A fitted model's guesses

MgSnSiO5 (space group No. 15) by ML-r2SCANh -> enthalpy of formation -2.6 eV/atom
amorphous gallium-germanium-selenium (6 at.% Ga, 16 at.% Ge and 78 at.% Se) by ML-r2SCAN+rVV10 (remark: a learned potential made the glass) -> Young's modulus 15 GPa
(11-1) copper(II) diphosphate surface (space group No. 12), from the bulk band edges by ML-r2SCAN+U -> ionization energy 8.0 eV
Mg(0001) (P6_3/mmc)/6H SiC(10-10) by ML-r2SCAN+rVV10 with HSE06 band edges (remark: this method failed a lab check) -> Schottky barrier to the conduction band 1.5 eV
LiGeNi3As4 (space group No. 55) by ML-HSE06 -> estimated E_gap 0.0 eV
1L-arsenene in contact with Cr(110) by ML-r2SCAN+rVV10 with HSE06 band edges (remark: this method failed a lab check) -> Schottky barrier to the conduction band 0.8 eV
Si2BAs (space group I-42d) by ML-r2SCAN (remark: without LO-TO splitting) -> highest phonon wavenumber at q = 0 (without LO–TO splitting) 739 cm^-1
ScS5 (space group No. 11), migration of the Sc vacancy, ion charge: 3, path: the easiest by ML-r2SCAN on a learned potential's paths -> activation energy for migration 1.3 eV
Na2CuVTe4 (space group No. 111) by ML-r2SCAN+rVV10 -> enthalpy of formation -0.5 eV/atom
K2GeSe3 (space group Cmc21) by ML-r2SCAN+rVV10 -> estimated E_gap 1.8 eV
LaAl0.75Sc0.25O3/AgNbO3 on a (001) CaZr0.5Ge0.5O3 substrate by an ML model of a dielectric-dependent hybrid + SOC (remark: this method failed a lab check) -> electron barrier from the first layer into the second layer -3.0 eV
Mg2AlGe2P5 (space group No. 20), substitutional Zn impurity at the Al site by ML-DD-RSH-CAM (remark: further charges may be stable) -> (1-/0) defect level above the top of the valence band 0.2 eV
Ge2H9C6O (space group No. 14) by ML-r2SCAN -> static dielectric constant κ 4.2
Sc3ZrN4 (space group No. 166), neutral N-site vacancy, N-rich regime by ML-r2SCAN -> formation enthalpy 4.3 eV
KCa7Si3O12F3 (space group No. 159) by ML-HSE06 -> estimated E_gap 6.5 eV
Y2Tm4ScTe2 (space group C2/m) by ML-r2SCAN -> modulus of rigidity (G) 32 GPa
Mg6TiO8 (space group Fm-3m), Zn on Mg's site, in the growth that favours it most by ML-r2SCAN with HSE06 band edges (remark: further charges may be stable) -> formation energy for E_F in the middle of the band gap 0.4 eV
Pnnm Zr2Se(010) on Cmcm ScSi(010), fit 3 by ML-r2SCAN+rVV10 (remark: this method failed a lab check) -> work per unit area to separate the interface into two free surfaces 2.2 J m-2
amorphous SiO2/HfO2 with an oxide layer of 75% Ti and 25% Zr by ML-r2SCAN (remark: a learned potential made the glass; this method failed a lab check; the HfO2 is largely crystalline) -> threshold voltage shift -0.07 V
Th5N6H2 (space group R-3m) by ML-r2SCAN -> modulus of rigidity (G) 59 GPa
amorphous Al41Ti30La21Zr8 oxide by ML-r2SCAN (remark: a learned potential made the glass) -> static relative permittivity ε_r 18
(100) La2Pt3 surface (space group No. 64) by ML-r2SCAN -> γ_surf 1.1 J m-2
yttrium difluoride (space group No. 15) by ML-r2SCAN -> estimated E_gap 0.9 eV
Ti3Cu2In2 (space group No. 65) by ML-r2SCAN -> bare plasma frequency ω_pl 2.5 eV
TiNi–AlSb(001) interface by ML-r2SCAN with HSE06 band edges (remark: this method failed a lab check) -> Schottky barrier to the conduction band 0.9 eV
KTbSe2 (space group No. 166) by ML-r2SCAN and r2SCAN+rVV10 -> static dielectric constant κ 11
PtSb(10-10) (P6_3/mmc)/Ag3PS4(010) (Pmn2_1) by ML-r2SCAN+rVV10 with HSE06 band edges (remark: this method failed a lab check) -> Schottky barrier to the conduction band 1.3 eV
SrIn2HfO6 (space group No. 146) by ML-r2SCAN -> K_0 148 GPa
a-Hf25.4Al6.5La6.1Si2.4O29.8N29.8 by ML-r2SCAN+rVV10 (remark: a learned potential made the glass) -> ΔE_form -2.6 eV/atom
CdP2(100) (Pna2_1)/Al4C3(0001) (R-3m) heterointerface by ML-r2SCAN+rVV10 with HSE06 band edges -> hole barrier from the film into the substrate 0.1 eV
amorphous Zr58W42 oxynitride with 34% N by ML-r2SCAN+rVV10 (remark: a learned potential made the glass) -> material density 6.5 g/cc
K2BaCu2O3 (space group No. 38), Ba and K on each other's sites, charge: 0 by ML-r2SCAN -> E_f (close antisite pair) 0.2 eV